Estimates for ideal, clean interfaces

With ML-r2SCAN+rVV10, we obtain for the D03 Fe$_{3}$Si(110)/cubic SrS(100) interface (remark: this method failed a lab check: work of separation) a work of separation of 0.9 J/m².